ML estimates for known or invented materials (not simulated directly):

intermetallic Pd<sub>3</sub>ZnAl in #63, (010) surface plane; ML-r2SCAN+rVV10; E<sub>vac</sub> − E<sub>F</sub>: 4.6 eV
Al<sub>2</sub>CN in #6, (010) surface plane; ML-r2SCAN; E<sub>vac</sub> − E<sub>F</sub>: 3.8 eV
V2Si in I4/mcm, (211) surface; ML-r2SCAN+rVV10; E<sub>vac</sub> − E<sub>F</sub>: 4.5 eV
MgZn2InO4 in I-42m, (001) surface; ML-r2SCAN; E<sub>vac</sub> − E<sub>F</sub>: 3.8 eV